Surrogate-model predictions

We ran estimated HSE06 on a vacancy of Si next to interstitial Cu in 4H-SiC (P63mc) (remark: shallow levels aren't counted) and found that its (-2/-3) thermodynamic transition level above the valence band edge is 2.92 eV.

When vacancy-assisted diffusion of substitutional gallium on tantalum sites in tantalum carbide (#225) (rock-salt) is calculated with surrogate r2SCAN, the migration barrier is 4.73 eV.

We ran surrogate r2SCAN on antimony hopping between interstitial positions in germanium (charge state 0) and found that its migration barrier is 0.65 eV.

When a defect pair of a substitutional strontium impurity at the gallium site and a substitutional boron impurity at the gallium site (Sr_Ga–B_Ga) in gallium nitride is calculated with surrogate HSE06 (remark: shallow levels aren't counted), the (0/-1) thermodynamic transition level above the valence band edge is 1.04 eV.

We ran surrogate HSE06 on a defect pair of a substitutional nitrogen impurity at the oxygen site and a substitutional beryllium impurity at the indium site (N_O–Be_In) in bixbyite indium(III) oxide and found that its binding energy E_b (positive = bound) for Be_In^{-1} + N_O^{+3} ⇌ (Be_In–N_O)^{+2} is 2.83 eV.

When Ba on Mo's site next to interstitial Na in 2H-MoS2 (P63/mmc) is calculated with ML-HSE06 (remark: shallow levels aren't counted), the (+1/0) thermodynamic transition level above the valence band edge is 0.16 eV.

We ran ML-r2SCAN on molybdenum hopping between interstitial positions in beryllium oxide (#186) (wurtzite, charge state 0) and found that its migration barrier is 1.5 eV.

We ran ML-predicted HSE06 on a defect pair of a substitutional titanium impurity at the hafnium site and a substitutional tellurium impurity at the oxygen site (Ti_Hf–Te_O) in hafnia (#29) (remark: shallow levels aren't counted) and found that its (+2/0) thermodynamic transition level below the conduction band edge is 4.05 eV.

When a defect pair of a sodium interstitial and a substitutional arsenic impurity at the silicon site (Na_i–As_Si) in quartz (silica) (#154) is calculated with ML-HSE06 (remark: shallow levels aren't counted), the (+2/+1) thermodynamic transition level above the valence band edge is 2.86 eV.

We ran surrogate HSE06 on scandium hopping between interstitial positions in copper(I) oxide (#224) (cuprite, charge state +1) and found that its migration barrier is 0.46 eV.

We ran ML-estimated HSE06 on Fe on Zr's site next to a vacancy of Zr in monoclinic ZrO2 (P21/c) (remark: shallow levels aren't counted) and found that its (+1/0) thermodynamic transition level above the valence band edge is 0.79 eV.

We ran ML-predicted HSE06 on a defect pair of a substitutional molybdenum impurity at the indium site and a substitutional magnesium impurity at the indium site (Mo_In–Mg_In) in indium phosphide and found that its binding energy E_b (positive = bound) for Mg_In^{-1} + Mo_In^{+2} ⇌ (Mg_In–Mo_In)^{+1} is 0.54 eV.

We ran estimated HSE06 on a defect pair of a substitutional strontium impurity at the hafnium site and a substitutional aluminum impurity at the hafnium site (Sr_Hf–Al_Hf) in ordered Hf0.5Zr0.5O2 (#7) (modeled as an ordered alloy) (remark: shallow levels aren't counted) and found that its (-1/-3) thermodynamic transition level below the conduction band edge is 3.73 eV.

When a defect pair of a substitutional tellurium impurity at the oxygen site and a substitutional fluorine impurity at the oxygen site (Te_O–F_O) in rutile tin dioxide (#136) is calculated with surrogate HSE06, the binding energy E_b (positive = bound) for F_O^{+1} + Te_O^{0} ⇌ (F_O–Te_O)^{+1} is 0.41 eV.

When Si on Ga's site next to Y on Ga's site in zinc-blende GaAs (F-43m) is calculated with surrogate HSE06, the binding energy E_b (positive = bound) for Si_Ga^{+1} + Y_Ga^{0} ⇌ (Si_Ga–Y_Ga)^{+1} is 0.08 eV.

We ran ML-HSE06 on a defect pair of an iron interstitial and substitutional scandium (Fe_i–Sc_C) in carbon (#227) and found that its binding energy E_b (positive = bound) for neutral pair from neutral constituents is 4.42 eV.